Estimated by a model fitted to DFT

At the ML-estimated HSE06 level, the C_O-Mo_Hf pair in monoclinic HfO2 (P21/c) (remark: shallow levels aren't counted) shows a 0/-1 charge-state transition energy above the VBM of 3.59 eV. At the ML-estimated HSE06 level, Sb on Si's site next to Si on C's site in 4H-SiC (P63mc) shows a complex binding energy, Sb_Si(+1) + Si_C(0) → Sb_Si–Si_C(+1) of 0.16 eV.